Surrogate-model predictions

Calculations on a chlorine substitutional on oxygen neighboring a chlorine substitutional on oxygen in quartz-type GeO$_2$ with ML-HSE06 (remark: shallow levels aren't counted) yield a transition level above valence band (+2/+1) of 4.36 eV.
With ML-predicted HSE06, we obtain for a titanium substitutional on aluminum neighboring a phosphorus substitutional on oxygen in theta-Al$_2$O$_3$ (remark: shallow levels aren't counted) a transition level above valence band (+2/+1) of 1.82 eV.